| compound | symmetry | theory | me* [m0] |
|---|---|---|---|
| SrLaHfIrO₆ | P1̄ | ML-r²SCAN+U | 0.85 |
| C₂H₄AgN₅S₅ | Cc | ML-r²SCAN+rVV10 | 4.7 |
| Sr₂MgTeO₆ | C2/m | ML-r2SCAN | 0.45 |
| GaGe₁₁F₂₄ | P1 | ML-r2SCAN | 4.5 |
| Cs₂TlScCl₆ | Fm3̄m | ML-r²SCAN+U+rVV10 | 3.1 |
| Na₂CaNbCdO₄F₃ | P1̄ | ML-r2SCAN | 1.57 |
| Mg₆Ni₂B₃Se₃O₁₉ | P6₂22 | ML-r²SCAN+U | 10.8 |
| CaBeHf₂N₄ | Cmcm | ML-r2SCAN | 0.48 |
| YTl₂Ga₄S₇ | P4 | ML-r2SCAN | 0.92 |
| C₈H₂N₃I₂ | C2/c | ML-r²SCAN+rVV10 | 3.8 |
| Y₂ZnF₈ | C2 | ML-r2SCAN | 0.67 |
| PrOBr | P4/nmm | ML-r2SCAN | 0.73 |
| RbScH2Cl8 | P-1 | ML-r²SCAN+rVV10 | 9.2 |
| Mg₁₄SbAt₈Br₂₃ | Cmc2₁ | ML-r²SCAN+rVV10 | 1.56 |
| Mg(OH)F | P2₁2₁2₁ | ML-r²SCAN+rVV10, without spin-orbit coupling, over all directions | 0.49 |
| CsKCdBr₄ | P2₁/m | ML-r²SCAN+rVV10 | 0.42 |
| CsNa2PaS4 | C2/m | ML-r²SCAN+rVV10 | 12.6 |
| LuNiO₂ | P6₃/mcm | ML-r²SCAN+U | 1.30 |
| TlAg₇Zn₁₆B₈O₃₂ | I4̄2m | ML-r2SCAN | 0.49 |
| Ra₆Bi₂O₁₁ | I4̄ | ML-r²SCAN+U | 0.47 |
| CrTa3(PO4)6 | R3 | ML-r²SCAN+U | 5.8 |
| HoSCl | Pmmn | ML-r²SCAN+rVV10 | 0.88 |
| Rb₂HgPb | Cmcm | ML-r2SCAN | 0.53 |
| Ba₂Hf₂Zn₃O₉ | Pmc2₁ | ML-r2SCAN | 0.45 |